Machine-learning estimates, not calculations

Calculations on a monoclinic MoTe2(001)/orthorhombic InOF(101) junction with ML-estimated r²SCAN+rVV10 (remark: this method failed a lab check: work of separation) yield a work of separation of 0.33 J/m².
With ML-estimated r²SCAN+rVV10, we obtain for a cubic ZrOS(100)/cubic Ba2MgWO6(100) junction a work of separation of 2.31 J/m².